NbSF$_3$ (P2$_1$2$_1$2$_1$) by ML-r²SCAN => distance to the next valence band 0.000 eV
C$_4$H$_8$ClHfO$_2$S (P2$_1$/c) by ML-r²SCAN+rVV10 => distance to the next valence band 0.001 eV